ML-r2SCAN+rVV10 gives a-Ge15Si23Se62 (remark: a learned potential made the glass) a formation energy E_f of -0.3 eV/atom.
ML-r2SCAN+rVV10 predicts that amorphous As27Sn5Se68 (remark: a learned potential made the glass) has a formation energy E_f of -0.1 eV/atom.
ML-r2SCAN+rVV10 gives amorphous Cu31Se30Te39 (remark: a learned potential made the glass) a formation energy E_f of 0.0 eV/atom.
ML-r2SCAN+rVV10 gives amorphous Ta40Zr38Al22 oxide (remark: a learned potential made the glass) a formation energy E_f of -3.3 eV/atom.
ML-r2SCAN+rVV10 predicts that amorphous 96ZrO2·4TiO2 (remark: a learned potential made the glass) has a formation energy E_f of -3.7 eV/atom.
ML-r2SCAN+rVV10 predicts that amorphous 71.5TeO2·21.2Bi2O3·7.3TiO2 (remark: a learned potential made the glass) has a formation energy E_f of -1.3 eV/atom.
ML-r2SCAN+rVV10 predicts that amorphous 71.8SiO2·15.4Li2O·12.8Ta2O5 (remark: a learned potential made the glass) has a formation energy E_f of -2.9 eV/atom.
ML-r2SCAN+rVV10 predicts that a-Si9C77H14 (2.399 g/cm3) (remark: a learned potential made the glass) has a formation energy E_f of 0.4 eV/atom.
ML-r2SCAN+rVV10 predicts that a-Si95H5 (2.200 g/cm3) (remark: a learned potential made the glass) has a formation energy E_f of 0.3 eV/atom.
ML-r2SCAN+rVV10 gives amorphous 70SiO2·30HfO2 (remark: a learned potential made the glass) a formation energy E_f of -3.1 eV/atom.
ML-r2SCAN+rVV10 predicts that amorphous 51.3MgO·27.2SnO2·16.8ZnO·4.7In2O3 (remark: a learned potential made the glass) has a formation energy E_f of -2.2 eV/atom.
ML-r2SCAN+rVV10 gives amorphous Ti46Ta34La20 oxide (remark: a learned potential made the glass) a formation energy E_f of -3.3 eV/atom.